## SrPdPtSn [P4mm], Pt migration by the interstitial mechanism, path: the easiest
ML-r2SCAN on a learned potential's paths results
diffusion barrier: 0.64 eV

## amorphous SiO<sub>2</sub>/HfO<sub>2</sub> with a mixed-oxide dipole layer (50% Ti, 50% U)
ML-r2SCAN results
remark: a learned potential made the glass; this method failed a lab check; the HfO2 is largely crystalline
threshold-voltage change (ΔV<sub>TH</sub>): -0.208 V

## K<sub>2</sub>Sr<sub>3</sub>ZnGe<sub>3</sub>Se<sub>8</sub> [C2/c]
ML-r2SCAN and r2SCAN+rVV10 results
low-frequency dielectric constant: 13.3

## KSnPS4 [P21/c], N on S's site, in the growth that favours it most
ML-r2SCAN with HSE06 band edges results
remark: further charges may be stable
ΔH<sub>f</sub> (E<sub>F</sub> = E<sub>VBM</sub> + E<sub>g</sub>/2): 1.44 eV

## TiMnAl<sub>5</sub> [P4/mmm]
ML-r2SCAN results
bulk modulus K: 99 GPa

## Rb6Ge2Se7 [C2/c]
ML-HSE06 results
estimated band-gap energy: 2.73 eV

## Cu<sub>5</sub>Ge<sub>2</sub>(100) slab [C2/c]
ML-RPBE results
E<sub>ads</sub>(H) from RPBE: 0.12 eV

## double perovskite Ca<sub>3</sub>WO<sub>6</sub>(001) slab
ML-r2SCAN results
E<sub>surf</sub>: 1.16 J/m²

## Zr [P6<sub>3</sub>/mmc], Ge in dilute solid solution
ML-r2SCAN results
heat of solution with respect to the pure elemental solute: -1.07 eV

## LiVO2(OH)2 [P1], (001) surface
ML-r2SCAN+rVV10 results
E<sub>surf</sub>: 0.40 J/m²

## Ba<sub>3</sub>In<sub>3</sub>Ga<sub>7</sub>Pd<sub>5</sub> [C2/m]
ML-r2SCAN results
plasma energy ħω_p: 3.63 eV

## Al<sub>3</sub>Ag<sub>2</sub>Zn<sub>2</sub>(116) slab [I4/mmm]
ML-r2SCAN results
work function: 4.30 eV

## MgZr<sub>4</sub>GaTe<sub>6</sub>Pd<sub>4</sub> [P6<sub>3</sub>mc]
ML-r2SCAN results
shear modulus G: 31.0 GPa

## K-doped hcp-Co at 500 K
ML-r2SCAN results
intergranular segregation free energy: -1.76 eV

## a-Fe–Co–Si–B (66 at.% Fe, 11 at.% Co, 9 at.% Si and 14 at.% B)
ML-r2SCAN results
remark: a learned potential made the glass
energy of formation: -0.02 eV per atom

## CrIrO3 [P-1]
ML-HSE06 results
estimated band-gap energy: 2.24 eV

## Sn4O(VO4)2 [P21/c]
ML-r2SCAN results
formation energy per atom: -1.98 eV per atom

## ZnSnF6 [P2/c], Sn and Zn on each other's sites, charge: 0
ML-r2SCAN+rVV10 results
energy required to interchange two atoms on nearby lattice sites: 1.57 eV

## C<sub>4</sub>H<sub>6</sub>FRbN<sub>2</sub>O<sub>6</sub>Se [P-1]
ML-r2SCAN+rVV10 results
m<sub>e</sub>*: 7.8 m0

## KPaOS<sub>2</sub> [P2<sub>1</sub>/m]
ML-r2SCAN+rVV10 results
hole effective mass: 2.98 m0

## Mg<sub>14</sub>NiNbO<sub>16</sub> [P4/mmm]
ML-r2SCAN+U results
remark: without LO-TO splitting
top zone-centre optical mode: 643 cm^-1

## Rb2MgP2S6 [Pnnm]
ML-HSE06 results
estimated band-gap energy: 3.82 eV

## NbV10Cr2Mo15 [I212121]
ML-r2SCAN results
estimated band-gap energy: 0.00 eV

## YIn<sub>3</sub>Ni<sub>2</sub>Ge<sub>2</sub>O<sub>12</sub> [P2<sub>1</sub>/c]
ML-r2SCAN+U results
shear modulus G: 79 GPa